Estimated by a model fitted to DFT

estimated r2SCAN+rVV10 run on P6/mmm CoSn(0001) on Pnma CaH2(001) (remark: this method failed a lab check: work of separation) finished: work of separation = 1.47 J/m²
estimated r2SCAN+rVV10 run on fcc Pt(111)/hexagonal Zr₅Ge₃(0001) interface finished: work of separation = 4.9 J/m²
estimated r2SCAN+rVV10 run on rhombohedral PdCoO₂(01-12)/rhombohedral Ni₃Se₂(10-11) interface finished: work of separation = 1.46 J/m²
estimated r2SCAN+rVV10 run on Zr(0001) in contact with ZrO₂(001) (tetragonal zirconia type) (remark: this method failed a lab check: a work of adhesion's change between two substrates) finished: work of separation = 2.63 J/m²
estimated r2SCAN+rVV10 run on tetragonal Ba₂Nb₅O₉(001)/orthorhombic Ba₃P₄(100) interface (remark: this method failed a lab check: work of separation) finished: work of separation = 0.93 J/m²
estimated r2SCAN+rVV10 run on Tl(0001) in contact with andalusite-structured Al₂SiO₅(001) (remark: this method failed a lab check: a work of adhesion's change between two substrates) finished: work of separation = 0.51 J/m²
estimated r2SCAN+rVV10 run on hexagonal La(0001)/fergusonite GdNbO₄(22-1) interface (remark: this method failed a lab check: work of separation) finished: work of separation = 2.03 J/m²
estimated r2SCAN+rVV10 run on γ′-Cu₃Al(100)/cubic Ir(100) interface finished: work of separation = 4.88 J/m²
estimated r2SCAN+rVV10 run on cubic V₃Sb(110)/orthorhombic BaPbO₃(100) interface (remark: this method failed a lab check: work of separation) finished: work of separation = 5.28 J/m²
estimated r2SCAN+rVV10 run on Cmcm LaRh(010) on P6/mmm NdGa2(10-11) finished: work of separation = 1.86 J/m²
estimated r2SCAN+rVV10 run on c-BN(100)/orthorhombic Cs₂S₃(010) interface finished: work of separation = 0.86 J/m²
estimated r2SCAN+rVV10 run on Pnnm Bi2O2S(021) on R-3m Ba2NF(0001) finished: work of separation = 0.59 J/m²
estimated r2SCAN+rVV10 run on Pnma GeS(100) on Cmcm KCuO2(010) finished: work of separation = 0.23 J/m²
estimated r2SCAN+rVV10 run on cubic BP(111)B/trigonal MgCl₂(0001) interface finished: work of separation = 0.2 J/m²
estimated r2SCAN+rVV10 run on tetragonal HfH₂(112)/hexagonal Pt₂Si₃(0001) interface finished: work of separation = 2.56 J/m²
estimated r2SCAN+rVV10 run on rhombohedral IrF₃(10-11)/HfO₂(001) [Pbca] interface finished: work of separation = 1.52 J/m²
estimated r2SCAN+rVV10 run on ferroelectric orthorhombic ZrO₂(100)/orthorhombic Sr₃GeO(010) interface finished: work of separation = 1.7 J/m²
estimated r2SCAN+rVV10 run on Al3Sc(111) on Ni2B(101) (CuAl2 structure) (remark: this method has passed no lab check, and failed one on pairs that react) finished: work of separation = 3.78 J/m²
estimated r2SCAN+rVV10 run on rock-salt PaN(111)/SiC(100) [F-43m] interface (remark: this method failed a lab check: work of separation) finished: work of separation = 5.37 J/m²
estimated r2SCAN+rVV10 run on C2/m TaAs2(20-1) on I-42m Ag2BaGeS4(001) (remark: this method failed a lab check: work of separation) finished: work of separation = 0.64 J/m²
estimated r2SCAN+rVV10 run on Sr(111) in contact with B-terminated aluminium diboride-structured ScB₂(11−21) (remark: this method has passed no lab check, and failed one on pairs that react) finished: work of separation = 2.22 J/m²
estimated r2SCAN+rVV10 run on antiperovskite Ti₃AlN(111)/tetragonal ZrH₂(101) interface finished: work of separation = 3.1 J/m²
estimated r2SCAN+rVV10 run on cubic TiPtGe(110)/rhombohedral RbDyO₂(10-14) interface finished: work of separation = 1.49 J/m²
estimated r2SCAN+rVV10 run on Be(0001) in contact with delafossite-structured PdCoO₂(01−12) (remark: this method has passed no lab check, and failed one on pairs that react) finished: work of separation = 2.85 J/m²
estimated r2SCAN+rVV10 run on tetragonal Ti₂N(111)/tetragonal MgF₂(100) interface (remark: this method failed a lab check: work of separation) finished: work of separation = 0.9 J/m²
estimated r2SCAN+rVV10 run on cubic ScSb(100)/bcc Cr(111) interface finished: work of separation = 2.06 J/m²
estimated r2SCAN+rVV10 run on I4/mcm Pt3Ge(211) on Fm-3m Pd(111) finished: work of separation = 3.47 J/m²
estimated r2SCAN+rVV10 run on tetragonal MnIr(112)/rhombohedral Sb₂Te₃(0001) interface (remark: this method failed a lab check: work of separation) finished: work of separation = 1.75 J/m²
estimated r2SCAN+rVV10 run on kagome CoSn(10-10)/rhombohedral LaCuO₃(01-12) interface finished: work of separation = 3.67 J/m²
estimated r2SCAN+rVV10 run on hexagonal NbSe₂(0001)/cubic TaIr₃(111) interface finished: work of separation = 1.88 J/m²
estimated r2SCAN+rVV10 run on antifluorite Ir₂P(110)/cubic Cu₃VS₄(110) interface (remark: this method failed a lab check: work of separation) finished: work of separation = 1.48 J/m²
estimated r2SCAN+rVV10 run on fcc Th(100)/olivine-type Ca₂GeO₄(100) interface (remark: this method failed a lab check: work of separation) finished: work of separation = 0.98 J/m²